Values estimated by a neural network for known or invented materials.

[ML-r2SCAN] HoIO in F-43m: (e_31,f²/ε)_max = 0.46 GPa
[ML-r2SCAN] Ag4(SO4)Po in P2_13: (e_31,f²/ε)_max = 0.02 GPa
[ML-r2SCAN] Tm3HfCu3Se3S8 in P63: (e_31,f²/ε)_max = 0.54 GPa
[ML-r2SCAN] Cu4(SO4)Te in R3: (e_31,f²/ε)_max = 1.17 GPa
[ML-r2SCAN+rVV10 and r2SCAN] Ga2SnTe in I-42d: (e_31,f²/ε)_max = 0.91 GPa
[ML-r2SCAN and HSE06] La4MnOSe6 in P6_3mc: (e_31,f²/ε)_max = 1.36 GPa
[ML-r2SCAN and HSE06] NdLa15O24 in C2: (e_31,f²/ε)_max = 0.00 GPa
[ML-r2SCAN and HSE06] BaCoOSe in P6_3mc: (e_31,f²/ε)_max = 0.82 GPa
[ML-r2SCAN+U and HSE06] TiIn7I6O6 in Pm: (e_31,f²/ε)_max = 0.36 GPa
[ML-r2SCAN+U and HSE06] Fr2CoGeO4 in Cmc2_1: (e_31,f²/ε)_max = 0.38 GPa
[ML-r2SCAN] SrSi7P10 in P1: (e_31,f²/ε)_max = 1.89 GPa
[ML-r2SCAN] KH2PO4 in P21: (e_31,f²/ε)_max = 0.38 GPa
[ML-r2SCAN and HSE06] Ca2YRuO6 in Pc: (e_31,f²/ε)_max = 1.80 GPa
[ML-r2SCAN] Zn(OH)2 in Cm: (e_31,f²/ε)_max = 5.17 GPa
[ML-r2SCAN+rVV10 and r2SCAN] ordered ZnTe0.75Se0.25 in Pmm2: (e_31,f²/ε)_max = 0.00 GPa
[ML-r2SCAN and HSE06] GdY15O24 in C2: (e_31,f²/ε)_max = 0.00 GPa
[ML-r2SCAN] Pb16Ti15TcO48 in I4mm: (e_31,f²/ε)_max = 8.64 GPa
[ML-r2SCAN+rVV10 and r2SCAN] Ba3Ca4Sc2Cd2Bi8 in Cmc21: (e_31,f²/ε)_max = 0.33 GPa
[ML-r2SCAN+rVV10 and r2SCAN] Ag2SnSe2O in Cmc2_1: (e_31,f²/ε)_max = 1.52 GPa
[ML-r2SCAN] ScOsGa in F-43m: (e_31,f²/ε)_max = 1.40 GPa
[ML-r2SCAN+U+rVV10 and HSE06] NiMnO3 in R3c: (e_31,f²/ε)_max = 2.03 GPa
[ML-r2SCAN+rVV10 and r2SCAN] Ca2Sn2AsP3 in C2: (e_31,f²/ε)_max = 12.50 GPa
[ML-r2SCAN] YGaV2O8 in I-4m2: (e_31,f²/ε)_max = 1.03 GPa
[ML-r2SCAN+rVV10 and r2SCAN] Cs3Rb3Y2Tm4S12 in P-6m2: (e_31,f²/ε)_max = 0.09 GPa
[ML-r2SCAN] Cd4Bi6Se13 in Amm2: (e_31,f²/ε)_max = 0.41 GPa
[ML-r2SCAN] Li2CdSiSe3S in Cm: (e_31,f²/ε)_max = 0.95 GPa
[ML-r2SCAN] Na2PdSe2 in Cmc2_1: (e_31,f²/ε)_max = 0.20 GPa
[ML-r2SCAN+rVV10 and r2SCAN] Sc2Te3 in Imm2: (e_31,f²/ε)_max = 0.52 GPa
[ML-r2SCAN] BaPt2Se3 in P4_12_12: (e_31,f²/ε)_max = 0.00 GPa
[ML-r2SCAN+rVV10 and r2SCAN] ScInSeS in P-6m2: (e_31,f²/ε)_max = 0.39 GPa
[ML-r2SCAN and HSE06] Pb4As6ON12 in I-43m: (e_31,f²/ε)_max = 0.91 GPa
[ML-r2SCAN+rVV10 and r2SCAN] TeAsP in P3m1: (e_31,f²/ε)_max = 1.70 GPa